{"compound": "uranium manganese germanide UMn6Ge6", "space_group": "Immm, no. 71", "system": "(010) surface", "method": "an ML model of the study of adsorption in HSE06+D4 (starting from r2SCAN's structures)", "H* adsorption energy ΔE_ads (hybrid DFT, HSE06+D4) [eV]": -0.45}
{"compound": "Ta6LiAu intermetallic", "space_group": "Pm-3, no. 200", "method": "ML-r2SCAN+rVV10", "shear modulus μ [GPa]": 71}